Rough figures, taken from calculations and perturbed at random.

As for V2B3 (111) on an AuSn (0001) substrate, the ideal work of separation with approximate r2SCAN+rVV10 comes out at about 2.58 J/m².
Approximate r2SCAN+rVV10 predicts the ideal work of separation for LaPd3 (111) on a MoSi2 (110) substrate to be 3.15 J/m².
As for Im-3m Cr(110) on Fm-3m ScB12(110), the ideal work of separation with approximate r2SCAN+rVV10 comes out at about 4.66 J/m².
Approximate r2SCAN+rVV10 ideal work of separation for Xe (100) on an AgLaOS (102) substrate: about 0.48 J/m².
In this work, the ideal work of separation for Ag(001) on Ti-ended Ti2GaC(0001) (211 MAX structure) at the approximate r2SCAN+rVV10 level is about 3.1 J/m².
Turning to V6Si5 (110) on a Sr3V2O8 (01-12) substrate (remark: this method failed a lab check: work of separation), the approximate r2SCAN+rVV10 ideal work of separation amounts to about 1.23 J/m².
Approximate r2SCAN+rVV10 puts the ideal work of separation for Ni2B (110) on a Cr3C2 (001) substrate at 4.2 J/m².
For t-HfO2 (001) on a KH (100) substrate, the ideal work of separation expected from approximate r2SCAN+rVV10 is 1.03 J/m².
The approximate r2SCAN+rVV10 data give the W_sep for BL Au2Se3O10 as about 0.03 J/m².
This section concerns La2Si2O7 (001) on a LaCuOS (001) substrate, whose ideal work of separation in approximate r2SCAN+rVV10 is 1.0 J/m².
When Sn (110) on a Bi2S3 (100) substrate (remark: this method failed a lab check: work of separation) is treated with approximate r2SCAN+rVV10, the ideal work of separation is 0.75 J/m².
Result for BL Bi3Se4 (remark: this method failed a lab check: work of separation), approximate r2SCAN+rVV10 level, W_sep: 0.3 J/m².
Estimated ideal work of separation for Ti2InN (0001) on an Ir (111) substrate (approximate r2SCAN+rVV10): 6.29 J/m².
Approximate r2SCAN+rVV10 | the Au (111)/NiSi2 (111) (fluorite structure) interface | ideal work of separation | about 2.45 J/m²
As for TbMg (110) on a Sc3InN (110) substrate, the ideal work of separation with approximate r2SCAN+rVV10 comes out at 1.87 J/m².
As for C2/m TaTe2(20-1) on P63/mmc WSe2(0001) (remark: this method failed a lab check: work of separation), the ideal work of separation with approximate r2SCAN+rVV10 comes out at about 0.03 J/m².
The predicted ideal work of separation for HfSiO4 (101) on a Cu2WS4 (001) substrate, using approximate r2SCAN+rVV10, is 0.70 J/m².
